Surrogate-model predictions for possibly hypothetical materials (not calculations):

ML-DFT-r2SCAN run on La3Si2TePt6 (space group No. 1) finished: cohesive energy = 5.9 eV/atom
ML-DFT-r2SCAN run on Tc2Fe2CH2 (space group No. 55) finished: cohesive energy = 4.8 eV/atom
ML-DFT-r2SCAN run on CaBi2SiO6 (space group No. 9) finished: cohesive energy = 5.1 eV/atom
ML-DFT-r2SCAN run on Hf2Si (space group Pnma) finished: cohesive energy = 6.4 eV/atom
ML-DFT-r2SCAN run on Mo2Mn4P3Al2B2 (space group No. 65) finished: cohesive energy = 4.6 eV/atom
ML-DFT-r2SCAN run on GdGa (space group No. 63) finished: cohesive energy = 4.1 eV/atom
ML-DFT-r2SCAN run on Hf3Pd4P4 (space group No. 121) finished: cohesive energy = 5.3 eV/atom
ML-r²SCAN+rVV10 run on AgInSnSe3 (space group P21/m) finished: cohesive energy = 3.3 eV/atom
ML-DFT-r2SCAN run on Zr3MnZn2Ga (space group No. 123) finished: cohesive energy = 4.0 eV/atom
ML-DFT-r2SCAN run on TlK7Br2 (space group No. 166) finished: cohesive energy = 1.9 eV/atom
ML-DFT-r2SCAN run on BaIr2Hf5 (space group No. 71) finished: cohesive energy = 6.5 eV/atom
ML-DFT-r2SCAN run on Sr2AlO3F (space group No. 129) finished: cohesive energy = 5.8 eV/atom
ML-DFT-r2SCAN run on TiAl7ZnGa14Pt14 (space group No. 164) finished: cohesive energy = 4.8 eV/atom
ML-DFT-r2SCAN run on CuHf6N4 (space group Cmcm) finished: cohesive energy = 7.0 eV/atom
ML-DFT-r2SCAN run on CaMg2Si8Ru8 (space group No. 186) finished: cohesive energy = 5.5 eV/atom
ML-DFT-r2SCAN run on Zr5Sc2BC6 (space group No. 131) finished: cohesive energy = 7.2 eV/atom
ML-r²SCAN+rVV10 run on Cs3FeP4S7 (space group No. 121) finished: cohesive energy = 3.6 eV/atom
ML-DFT-r2SCAN run on HfAlMo (space group No. 194) finished: cohesive energy = 5.4 eV/atom
ML-DFT-r2SCAN run on La7Si8Rh7W3N13 (space group P4/nmm) finished: cohesive energy = 6.3 eV/atom
ML-DFT-r2SCAN run on ScTaCr4Co6W7 (space group No. 14) finished: cohesive energy = 5.8 eV/atom
ML-DFT-r2SCAN run on Pd6CuAl5 (space group No. 71) finished: cohesive energy = 4.7 eV/atom
ML-DFT-r2SCAN run on Ba6Sc8ZnGa6Cu5 (space group Pc) finished: cohesive energy = 3.5 eV/atom
ML-DFT-r2SCAN run on In2VO6 (space group No. 136) finished: cohesive energy = 4.8 eV/atom
ML-DFT-r2SCAN run on La23CoNb72 (space group No. 187) finished: cohesive energy = 5.7 eV/atom